Estimates for ideal, clean interfaces

According to ML-predicted r2SCAN+rVV10, a NbRu(110) (P4/mmm)/SnO2(110) (P42/mnm) junction (remark: this method failed a lab check: work of separation) has a work of separation per unit area of 3.1 J/m².